These calculated values have been blurred a little, so none is exact

crystal & symmetry & case & method & remark & result \\
\hline
rhombohedral LaAlO3 & R-3c & missing Al atom beside Ca in place of one La atom & approximate HSE06 & the host may rearrange around Ca_La–v_Al(+1); a lower state of Ca_La–v_Al(+1) may be missing; the host may rearrange around v_Al(+2); a lower state of v_Al(+2) may be missing & binding energy for Ca_La(-1) + v_Al(+2) → Ca_La–v_Al(+1) 1.24 eV \\
3C-SiC & - & nearest-neighbor pair of a vacancy on the C site and substitutional O on the C sublattice & approximate HSE06 & - & Fermi-level-dependent binding energy at mid-gap -0.08 eV \\
HfZrO4 & Pc & Al_Zr-Sc_Hf complex, an ordered alloy & approximate HSE06 & Al_Zr–Sc_Hf(+2) can rearrange into a lower defect; the host may rearrange around Al_Zr–Sc_Hf(+2); Al_Zr–Sc_Hf can rearrange into a lower defect; the host may rearrange around Al_Zr(+1); the host may rearrange around Sc_Hf(+1) & association energy for Al_Zr(+1) + Sc_Hf(+1) → Al_Zr–Sc_Hf(+2) 1.34 eV \\
hexagonal GaN & - & O_N-V_Ga pair & approximate HSE06 & - & binding energy (attraction positive) for O_N(+1) + v_Ga(0) → O_N–v_Ga(+1) 1.4 eV \\
2H-WSe2 & - & first-neighbour pair formed by a single P atom replacing Se and a single Ta atom replacing W & approximate HSE06 & - & binding energy (positive if they attract) (P_Se(0) + Ta_W(-1) + h⁺ → P_Se–Ta_W(0)) -0.02 eV \\
α-quartz SiO2 & - & Ge_Si substitution paired with interstitial copper & approximate HSE06 & the host may rearrange around Ge_Si–Cu_i(-1); the host may rearrange around Cu_i(-1) & binding energy (Fermi level at the conduction band's bottom) 1.5 eV \\
bixbyite Sc2O3 & - & O vacancy paired with the O vacancy & approximate HSE06 & - & binding energy of the complex formed via v_O(0) + v_O(+1) → v_O–v_O(+1) -0.23 eV \\
monoclinic ZrO2 & - & Hf substituting for Zr directly beside Si on the Zr sublattice & approximate HSE06 & - & binding energy for Hf_Zr(0) + Si_Zr(0) → Hf_Zr–Si_Zr(0) -0.29 eV \\
tetragonal rutile SnO2 & - & N on O's site next to Ta on Sn's site & approximate HSE06 & - & binding energy of the +1 complex -0.23 eV \\
diamond cubic Si & Fd-3m & Bi on Si's site next to Se on Si's site & approximate HSE06 & - & neutral complex dissociation energy 0.31 eV \\
bixbyite In2O3 & - & F interstitial beside substitutional Zn on the In sublattice & approximate HSE06 & Zn_In–F_i(0) can rearrange into a lower defect; the host may rearrange around Zn_In–F_i(0); Zn_In–F_i can rearrange into a lower defect; F_i can rearrange into a lower defect & binding energy (positive if they attract) (Zn_In(0) + F_i(0) → Zn_In–F_i(0)) 0.74 eV \\
hafnon, HfSiO4 & - & empty O lattice site and the V_Si defect side by side & approximate HSE06 & v_O–v_Si can rearrange into a lower defect; v_Si(0) can rearrange into a lower defect; v_Si can rearrange into a lower defect & binding energy with pair and constituents neutral 5.91 eV \\
ZrSiO4 & I41/amd & La on Zr's site next to Y on Zr's site & approximate HSE06 & - & binding energy with the Fermi level at mid-gap -0.24 eV \\
beta-Si3N4 & - & magnesium replacing a silicon atom next to oxygen at a nitrogen site & approximate HSE06 & the host may rearrange around Mg_Si–O_N(-3); the host may rearrange around O_N(-1) & binding energy (positive if they attract) (Mg_Si(-2) + O_N(-1) → Mg_Si–O_N(-3)) -0.55 eV \\
alpha-Al2O3 & R-3c & substitutional gallium on the aluminum sublattice next to magnesium substituting for aluminum & approximate HSE06 & - & binding energy of the pair in charge state 0 0.18 eV \\
zinc-blende GaAs & F-43m & nearest-neighbor pair of a Si_As substitution and Si replacing an As atom & approximate HSE06 & - & complex binding energy for total charge 0 0.31 eV \\
C & Fd-3m & complex of Be on the C site and a C atom at an interstitial site & approximate HSE06 & Be_C–C_i(+2) has rearranged away from the named sites & binding energy (positive if they attract) (Fermi level at mid-gap) 4.64 eV \\
zinc-blende SiGe & F-43m & P_Si-Sb_Si complex, an ordered alloy & approximate HSE06 & P_Si(+1) can rearrange into a lower defect & energy lowering upon pairing, P_Si(+1) + Sb_Si(+1) + e⁻ → P_Si–Sb_Si(+1) -0.17 eV \\
wurtzite AlN & - & substitutional titanium on the aluminum sublattice paired with a Zr_Al substitution & approximate HSE06 & - & energy lowering upon pairing, Ti_Al(+1) + Zr_Al(+1) → Ti_Al–Zr_Al(+2) -0.67 eV \\
polar orthorhombic HfO2 & - & Ti_Hf-H_i complex & approximate HSE06 & - & fixed-charge binding energy for Ti_Hf(0) + H_i(+1) → Ti_Hf–H_i(+1) 0.31 eV \\
crystalline InGaZnO4, with Ga and Zn ordered in rows & - & Al-on-Ga substitution in the first coordination shell of a single F interstitial & approximate HSE06 & Al_Ga–F_i can rearrange into a lower defect; F_i can rearrange into a lower defect & binding energy (positive if they attract) (Al_Ga(0) + F_i(-1) → Al_Ga–F_i(-1)) -0.1 eV \\
bulk 2H-WS2 & - & first-neighbour pair formed by the Cl-on-S substitution and substitutional Re on the W site & approximate HSE06 & the donor level of Re_W is probably too deep & binding energy associated with Cl_S(0) + Re_W(0) → Cl_S–Re_W(0) 1.21 eV \\
In0.5Ga0.5As, with In and Ga in alternate (001) planes (the real alloy is mostly random) & - & vacancy on the As site beside a Zn atom occupying a Ga site & approximate HSE06 & - & complex binding energy, Zn_Ga(-1) + v_As(+1) → Zn_Ga–v_As(0) 0.55 eV \\
β-Ga2O3 & - & nearest-neighbour pair of the Hf_Ga substitutional defect and Si on the Ga sublattice & approximate HSE06 & - & pair binding energy for a Fermi level at the conduction band's bottom -0.04 eV \\
zinc-blende InP & - & nearest-neighbor pair of the In vacancy and substitutional C on the P sublattice & approximate HSE06 & C_P–v_In(0) can rearrange into a lower defect; C_P–v_In can rearrange into a lower defect; v_In(0) can rearrange into a lower defect; the host may rearrange around v_In(0); v_In can rearrange into a lower defect & binding energy (positive if they attract) (C_P(-1) + v_In(0) + h⁺ → C_P–v_In(0)) 2.04 eV \\
wurtzite ZnO & - & single Cu atom replacing Zn and the Sn_Zn substitutional defect on neighbouring sites & approximate HSE06 & - & association energy for Cu_Zn(0) + Sn_Zn(+2) → Cu_Zn–Sn_Zn(+2) 0.03 eV \\
bixbyite Y2O3 & - & first-neighbour pair formed by N at a site normally held by O and substitutional F on the O site & approximate HSE06 & F_O–N_O(+5) may not be converged & complex binding energy for total charge +5 -1.3 eV \\
wurtzite BeO & - & vacancy of Be next to a vacancy of Be & approximate HSE06 & v_Be–v_Be(-3) may not be converged; v_Be–v_Be can rearrange into a lower defect & binding energy (positive if they attract) (v_Be(-2) + v_Be(-1) → v_Be–v_Be(-3)) -0.21 eV \\
α-quartz GeO2 & P3121 & one H atom in an interstitial position in the first coordination shell of interstitial H & approximate HSE06 & - & binding energy with the Fermi level at mid-gap -0.18 eV \\
diamond-cubic Ge & - & Sb on the Ge site beside B at a Ge site & approximate HSE06 & - & energy gain upon B_Ge(-1) + Sb_Ge(+1) → B_Ge–Sb_Ge(0) 0.34 eV \\
tetragonal SrTiO3 & - & vacancy of O next to a vacancy of Ti & approximate HSE06 & sensitive to the host's soft mode; the perfect host can distort, which the reference lacks; v_Ti can rearrange into a lower defect & Fermi-level-dependent binding energy at mid-gap 1.2 eV \\
litharge-type SnO & - & substitutional In on the Sn site immediately neighbouring N at a site normally held by O & approximate HSE06 & - & neutral binding energy -0.28 eV \\